Surrogate-model predictions

- cuprite Cu2O, interstitial Cr diffusion, 1+ charge state: ML-estimated r2SCAN meta-GGA migration barrier 0.34 eV
- InP, interstitial Pt diffusion, 2+ charge state: ML-r2SCAN meta-GGA migration barrier 1.08 eV
- diamond-cubic C, interstitial Cr diffusion, 2+ charge state: surrogate r2SCAN meta-GGA migration barrier 2.38 eV
- fluorite-type CaF2, vacancy-mediated Zr diffusion on the Ca sublattice, neutral charge state: estimated r2SCAN meta-GGA migration barrier 2.79 eV
- ordered ferroelectric Hf0.5Zr0.5O2, interstitial I diffusion, 1- charge state: ML-estimated r2SCAN meta-GGA migration barrier 1.04 eV
- MgO, vacancy-mediated Te diffusion on the O sublattice, 1+ charge state: ML-estimated HSE06 hybrid DFT migration barrier 4.25 eV
- α-quartz GeO2, interstitial vanadium diffusion, 3+ charge state: surrogate HSE06 hybrid DFT migration barrier 0.86 eV
- ZnSe, vacancy-mediated S diffusion on the Se sublattice, neutral charge state: estimated r2SCAN meta-GGA migration barrier 2.2 eV